| Crystal | Space group | Functional | Remark | Result |
|---|---|---|---|---|
| lanthanum gallate (110)/strontium indate (001) interface, fit 2 | - | ML-r2SCAN+rVV10 | this method failed a lab check | work of separation 1.72 J/m² |
| Er2Cu2O5 | Pna2_1, orthorhombic | ML-r2SCAN | - | static dielectric constant 12.3 |